Surrogate-model predictions

[ML-estimated HSE06] monoclinic HfO2 (space group P21/c), C on Hf's site next to Ta on Hf's site: E_bind (> 0 is attractive) for Fermi level at the host's own trapped hole's level = -0.1 eV